At the ML-DD-RSH-CAM level, the point defect Ca_i in trigonal ordered Ba0.5Ca2.5Bi2 (P-3m1) (remark: further charges may be stable) shows a (0/+1) defect level above the top of the valence band of 0.93 eV.